ML-DFT (r2SCAN) predicts that Ca3BaS4 [Cmmm] has a compression modulus of 55 GPa. ML-hybrid DFT (HSE06) predicts that amorphous Si73La16Ta11 oxide (remark: a learned potential made the glass) has a predicted bandgap with tail states of 5.53 eV. an ML model of a dielectric-dependent hybrid + SOC predicts that Y₀.₅Bi₀.₅ScO₃/potassium tantalate, pseudomorphic on SrTiO₃(001) (remark: this method failed a lab check) has a VBO (Y₀.₅Bi₀.₅ScO₃ − KTaO₃) of 1.19 eV. ML-DFT (r2SCAN) gives amorphous Si₀.₅₈Sc₀.₃₇Sr₀.₀₅OxNy (N/(N+O) = 0.32) (remark: a learned potential made the glass) a ΔE_form of -2.57 eV/atom.